Formula; Space group; Case; Theory; Result
KBaBiTeO6; R3; -; ML-r2SCAN meta-GGA; hole effective mass 0.77 m_e
Zn7Be8RuS16; C2/m; -; ML-r2SCAN+rVV10; hole effective mass 3.21 m_e
C8H4CaO4; P21/c; -; ML-r2SCAN+rVV10; hole effective mass 9.9 m_e
Ba3NdU2O9; Ia-3d; -; ML-r2SCAN+U; hole effective mass 9.4 m_e
Yb2Cu3(TeO3)4Cl4; P-1; -; ML-r2SCAN+rVV10; hole effective mass 10.5 m_e
RbLiNbCl6; P-31c; -; ML-r2SCAN+rVV10; hole effective mass 19.6 m_e
C16H15N3O6; P1; -; ML-r2SCAN+rVV10; hole effective mass 9.7 m_e
C7H7NO3S; P-1; carriers: holes; ML-HSE06 with spin-orbit coupling where it matters, averaged at 300 K, over all directions; direction-averaged hole mass from HSE06 6.2 m_e
ZnCr6Ni4Sn2O27; P-1; -; ML-r2SCAN+U; hole effective mass 8.2 m_e
Rb3BaFe2CoF12; Pc; -; ML-r2SCAN meta-GGA; hole effective mass 48 m_e
C12H16P2O; P-1; -; ML-r2SCAN+rVV10; hole effective mass 8.5 m_e
Cs4K2MnTl2Bi4P4; P3m1; -; ML-r2SCAN+rVV10; hole effective mass 0.95 m_e